Within ML-r2SCAN+U and PBEsol+U, EuAg₂SnS₄ [I222] is found to have a high-frequency relative permittivity of 8.1.

Within ML-r²SCAN, the Cr₃Ga/Cd₂SeTe(001) interface is found to have an interfacial energy of 1.50 J/m2.

C₁₆H₁₆F₃NO₄ [P-1] was studied in ML-r2SCAN+rVV10, where its hole eff. mass equals 14.3 m_0.

Within ML-r²SCAN, the (10-10) surface of U5Ge3Sn [P63/mcm] is found to have a work function φ of 4.07 eV.

Within ML-r²SCAN, Fe₅₃Ni₂₃B₂₄ metallic glass (remark: a learned potential made the glass; the modulus is about 15% above a fully relaxed glass's) is found to have a tensile modulus of 171 GPa.

the Ti₂₀Ag₆Ge₅Au₉(010) surface [Ibam] was studied in ML-r2SCAN+rVV10, where its work function φ equals 4.33 eV.

Cd₂Se₃S [P2₁] was studied in ML-HSE06, where its estimated bandgap equals 1.58 eV.

Within ML-r2SCAN+D4, Na₁₅AsSe₁₆ [P2₁] is found to have a K0 of 23.3 GPa.

Pna2₁ CdP₂(100) on top of R-3m RbLaO₂(0001) was studied in ML-r2SCAN+rVV10 with HSE06 band edges, where its valence band lineup (CdP₂ measured from RbLaO₂) equals -0.44 eV.

Within ML-r2SCAN+rVV10, SrCaTe₂ [R-3m] (remark: without LO-TO splitting) is found to have a highest Γ-point phonon frequency of 195 cm^-1.

a-Al₀.₆Si₀.₄O₁.₀₃N₀.₄₄ on a GaN substrate was studied in ML-r2SCAN with hybrid band edges (remark: a learned potential made the glass; this method failed a lab check), where its conduction band lineup (Al₀.₆Si₀.₄O₁.₀₃N₀.₄₄ measured from GaN) equals 2.76 eV.

Within ML-r²SCAN, the NaNd₂SiO₆(100) surface [P2₁/c] is found to have an E_surf of 0.85 J/m2.